Formula & Space group & Method & Result \\
\hline
NbMnPd$_6$ & P4/mmm & ML-DFT-r2SCAN & logarithmic volume derivative of the magnetic moment 0.21 \\
VPt5 & Cmmm & ML-DFT-r2SCAN & average sound velocity 2.50 km/s \\
Sr$_2$SnGe$_2$ & Cmmm & ML-DFT-r2SCAN & bulk modulus of elasticity 42 GPa \\
In$_{36}$ReTe$_{18}$Se$_{17}$ & P3m1 & ML-r2SCAN+rVV10 & κ$_{min}$ 0.333 W m-1 K-1 \\
Sr$_3$Au$_4$P$_2$ & C2/m & ML-r2SCAN+rVV10 & optical dielectric constant (imaginary part, 633 nm) 12.7 \\
orthorhombic MgSnN$_2$ & - & ML-DFT-r2SCAN & strongest infrared line wavenumber 527 cm^-1 \\
Tl2Pt3S4 & P63/mmc & ML-r2SCAN and r2SCAN+rVV10 & ε$_0$ − ε$_∞$ 8.1 \\